Rough figures, taken from calculations and perturbed at random.

In the approximate PBE0 description of a vacancy–Be defect pair (V_Al–Be_Al) in w-aluminium nitride (remark: Be_Al–v_Al can rearrange into a lower defect; v_Al can rearrange into a lower defect), the binding energy E_b for (Be_Al–V_Al)[-] formed from Be_Al[-] + V_Al[0] (isolated defects minus complex) is about 0.35 eV.
The binding energy E_b for (B_C–V_C)[+] formed from B_C[-] + V_C[2+] (isolated defects minus complex) obtained with approximate HSE06 hybrid DFT for B on C's site next to a vacancy of C in 4H-SiC (P63mc) is about 1.06 eV.
The approximate HSE06 hybrid DFT prediction for the binding energy E_b for E_F at the CBM (isolated defects minus complex) of a H–vacancy defect pair (H_i–V_Zr) in monoclinic zirconium(IV) oxide (remark: v_Zr can rearrange into a lower defect) is about -0.2 eV.
In the approximate HSE06 hybrid DFT description of a Zn–Si defect pair (Zn_Ga–Si_Ga) in cubic gallium monoarsenide, the binding energy E_b for (Si_Ga–Zn_Ga)[0] formed from Si_Ga[+] + Zn_Ga[-] (isolated defects minus complex) is 0.5 eV.
If approximate r2SCAN meta-GGA is used for a La–La defect pair (La_Hf–La_Hf) in HfO2 (hafnium(IV) oxide) (#29) (remark: the host may rearrange around La_Hf–La_Hf(+2); the host may rearrange around La_Hf(+1)), the resulting binding energy E_b for (La_Hf–La_Hf)[2+] formed from La_Hf[+] + La_Hf[+] (isolated defects minus complex) is about 0.00 eV.
For reference, the approximate HSE06 hybrid DFT binding energy E_b for (C_Al–Zn_Al)[3+] formed from C_Al[2+] + Zn_Al[+] (isolated defects minus complex) for a Zn–C defect pair (Zn_Al–C_Al) in α-aluminum(III) oxide (#167) is 0.35 eV.
The value we adopt for the approximate HSE06 hybrid DFT binding energy E_b for E_F at the VBM (isolated defects minus complex) of a vacancy–La defect pair (V_O–La_Hf) in zircon-type hafnium(IV) silicate is about 0.71 eV.
The approximate r2SCAN meta-GGA functional places the binding energy E_b for (B_Ga–Zn_Ga)[0] formed from B_Ga[0] + Zn_Ga[0] (isolated defects minus complex) for B on Ga's site next to Zn on Ga's site in wurtzite GaN (P63mc) at about -0.1 eV.
The binding energy E_b for (V_Al–H_i)[+] formed from V_Al[0] + H_i[+] (isolated defects minus complex) obtained with approximate HSE06 hybrid DFT for a H–vacancy defect pair (H_i–V_Al) in α-aluminum(III) oxide (remark: the host may rearrange around v_Al–H_i(+1); v_Al can rearrange into a lower defect) is about 1.9 eV.
The approximate r2SCAN meta-GGA binding energy E_b for (S_O–Zr_Ga)[5+] formed from S_O[4+] + Zr_Ga[+] (isolated defects minus complex) for a Zr–S defect pair (Zr_Ga–S_O) in monoclinic gallium sesquioxide (remark: S_O–Zr_Ga(+5) may not be converged; the host may rearrange around S_O–Zr_Ga(+5); S_O(+4) may not be converged; the host may rearrange around S_O(+4)) is about -1.2 eV.
We report the approximate HSE06 hybrid DFT binding energy E_b for Fermi level at the host's own trapped hole's level (isolated defects minus complex) for a Hf–F defect pair (Hf_La–F_O) in hexagonal lanthanum sesquioxide as -0.05 eV.
The entry for Al on Hf's site next to N on O's site in HfO2 (Pca21) records the approximate PBE0 binding energy E_b for (Al_Hf–N_O)[2-] formed from Al_Hf[-] + N_O[-] (isolated defects minus complex) as -0.59 eV.
The binding energy E_b for (Sr_Zr–V_O)[2+] formed from Sr_Zr[0] + V_O[2+] (isolated defects minus complex) for a vacancy–Sr defect pair (V_O–Sr_Zr) in baddeleyite (zirconium(IV) oxide) (remark: the host may rearrange around Sr_Zr–v_O(+2); the host may rearrange around Sr_Zr(0)), according to approximate HSE06 hybrid DFT, is 0.87 eV.
For Sc on Hf's site next to Ti on Hf's site in HfO2 (Pca21), the approximate PBE0 binding energy E_b for (Sc_Hf–Ti_Hf)[0] formed from Sc_Hf[0] + Ti_Hf[0] (isolated defects minus complex) is 0.0 eV.
Based on approximate HSE06 hybrid DFT, the binding energy E_b for (B_Si–C_Si)[-] formed from B_Si[-] + C_Si[0] (isolated defects minus complex) for a C–B defect pair (C_Si–B_Si) in alpha-quartz silicon(IV) oxide (#154) is estimated at -0.2 eV.
When a Ga–F defect pair (Ga_Al–F_O) in sapphire (aluminum(III) oxide) (remark: some electrons of Ga_Al(-2) may be the host's own) is treated with approximate r2SCAN meta-GGA, the binding energy E_b for (F_O–Ga_Al)[-] formed from F_O[+] + Ga_Al[2-] (isolated defects minus complex) is 2.09 eV.
Approximate HSE06 hybrid DFT binding energy E_b for (C_i–O_i)[+] formed from C_i[+] + O_i[0] (isolated defects minus complex) for interstitial C next to interstitial O in diamond cubic Si (Fd-3m): 1.73 eV.
